These notes report only estimates from a machine-learned model of what the named methods would give, not calculations or measurements. Some random noise has been added.

With exchange and correlation described by ML-estimated HSE06, the binding energy (positive if they attract) (between neutral defects) for a C$_\text{O}$-Sc$_\text{i}$ pair in cubic scandium(III) oxide (Ia$\bar{3}$) is about 5.16 eV.
The E_bind for neutral pair from neutral constituents (positive if bound) that ML-estimated HSE06 assigns to vanadium at an interstitial site paired with Sc at an interstitial site in rhombohedral perovskite lanthanum aluminate is 1.60 eV.
The ML-estimated HSE06 prediction for the complex binding energy (energy cost of separating the pair) for neutral pair from neutral constituents of substitutional Mg on the B site complexed with substitutional Co on the B site (Mg_B–Co_B) in cubic BAs (F-43m) is 0.4 eV.
We report the ML-estimated HSE06 binding energy for neutral defects (energy cost of separating the pair) for Sb on O's site next to interstitial Hf in HfSiO4 (I41/amd) as about 5.22 eV.
We report the ML-estimated HSE06 binding energy (positive if they attract) (between neutral defects) for Mo(Sn)-F(O) in rutile SnO2 (P42/mnm, #136) as about 2.01 eV.
We consider a vanadium atom occupying a gallium lattice site complexed with a sodium atom occupying a gallium lattice site in GaN, for which the ML-estimated HSE06 binding energy (positive if they attract) (between neutral defects) is about 3.8 eV.
Note that the ML-estimated HSE06 E<sub>bind</sub> (neutral pair from neutral constituents, isolated defects minus complex) for a N–F defect pair (N<sub>O</sub>–F<sub>O</sub>) in cubic copper(I) oxide (Pn-3m, no. 224) is about 1.07 eV.
